Machine-learning estimates, not calculations

* Pb (111) in contact with Al-terminated Ta2AlC (0001) (211 MAX type): ML-r2SCAN+rVV10 (remark: this method has passed no lab check, and failed one on pairs that react) work of separation 1.58 J/m2
* LaRh (010) (Cmcm)/Pt2Ge3 (100) (Pnma) interface: ML-r2SCAN+rVV10 work of separation 2.47 J/m2
* Zr (0001) in contact with ZrO2 (100) (polar orthorhombic hafnia structure): ML-r2SCAN+rVV10 (remark: this method failed a lab check: a work of adhesion's change between two substrates) work of separation 2.66 J/m2
* Ti2AlN (0001) (P6_3/mmc)/CuGaSe2 (110) (I-42d) interface: ML-r2SCAN+rVV10 (remark: this method failed a lab check: work of separation) work of separation 2.96 J/m2
* I41/amd Sn(100) on P63/mmc BaNiO3(10-10): ML-r2SCAN+rVV10 (remark: this method failed a lab check: work of separation) work of separation 0.75 J/m2
* P63/mmc Mg(10-10) on P-3m1 SrMg2N2(0001): ML-r2SCAN+rVV10 (remark: this method failed a lab check: work of separation) work of separation 0.94 J/m2
* PaAs (100) (Fm-3m)/NaCl (110) (Fm-3m) interface: ML-r2SCAN+rVV10 (remark: this method failed a lab check: work of separation) work of separation 0.56 J/m2
* P21/m MoTe2(001) on I-42m V3S(110): ML-r2SCAN+rVV10 work of separation 1.38 J/m2
* TiAl (101) (P4/mmm)/Tc (10-11) (P6_3/mmc) interface: ML-r2SCAN+rVV10 work of separation 5.27 J/m2
* Co (0001) (P6_3/mmc)/AuSn (0001) (P6_3/mmc) interface: ML-r2SCAN+rVV10 work of separation 2.52 J/m2
* Ir (001) in contact with Ca-terminated CaTiO3 (010) (orthorhombic perovskite type): ML-r2SCAN+rVV10 (remark: this method failed a lab check: a work of adhesion's change between two substrates) work of separation 1.82 J/m2
* AuSn (0001) (P6_3/mmc)/WSe2 (0001) (P6_3/mmc) interface: ML-r2SCAN+rVV10 (remark: this method failed a lab check: work of separation) work of separation 0.49 J/m2
* BaNb4O6 (001) (P4/mmm)/LuVO4 (110) (I4_1/amd) interface: ML-r2SCAN+rVV10 (remark: this method failed a lab check: work of separation) work of separation 1.11 J/m2
* TiB (101) (Pnma)/YSi2 (101) (I4_1/amd) interface: ML-r2SCAN+rVV10 work of separation 3.87 J/m2
* Pb (111) (Fm-3m)/TiRe (100) (Pm-3m) interface: ML-r2SCAN+rVV10 work of separation 2.81 J/m2
* Ru (0001) in contact with Mo-terminated Mo3Si (110) (A15 type): ML-r2SCAN+rVV10 (remark: this method has passed no lab check, and failed one on pairs that react) work of separation 5.22 J/m2
* Pt2B (10-10) (P6_3/mmc)/Co2MnSn (110) (Fm-3m) interface: ML-r2SCAN+rVV10 work of separation 3.46 J/m2
* Ru2Si (001) (Pnma)/Hf3Ge2 (111) (P4/mbm) interface: ML-r2SCAN+rVV10 work of separation 4.26 J/m2
* Co2FeAl (110) (Fm-3m)/YPt3 (110) (Pm-3m) interface: ML-r2SCAN+rVV10 work of separation 4.57 J/m2
* Fm-3m LaS(100) on I4/mcm Mo2B(101): ML-r2SCAN+rVV10 work of separation 2.14 J/m2
* P4/mmm CuAu(110) on Pm-3n W(111): ML-r2SCAN+rVV10 work of separation 4.25 J/m2
* MgAu (110) (Pm-3m)/Zr2Si (211) (I4/mcm) interface: ML-r2SCAN+rVV10 work of separation 2.44 J/m2
* Tl(0001) on Ca-ended CaZrO3(010) (orthorhombic perovskite structure): ML-r2SCAN+rVV10 (remark: this method failed a lab check: a work of adhesion's change between two substrates) work of separation 0.57 J/m2
* TbHg (110) (Pm-3m)/Sb (0001) (R-3m) interface: ML-r2SCAN+rVV10 work of separation 1.37 J/m2